Machine-learning estimates (not calculations)

Task: estimate the ML-r2SCAN+rVV10 result for the (10-3) KBiMgSe$_{3}$ surface (space group No. 11).
Answer: surface energy 0.40 J/m²

Task: estimate the ML-HSE result for the (110) CaZrF$_{6}$ surface (space group No. 67) (from the bulk band edges).
Answer: ionization potential 10.73 eV

Task: estimate the ML-r²SCAN result for Ga$_{2}$Ge$_{2}$SeS (space group No. 156).
Answer: estimated band gap 0.79 eV

Q: What does ML-r²SCAN give for ordered Mg$_{0.5}$Zn$_{0.5}$O (space group No. 194)?
A: The mean lattice thermal conductivity with one isotope of each element at 300 K by the Boltzmann equation in r2SCAN is 19.5 W/(m K).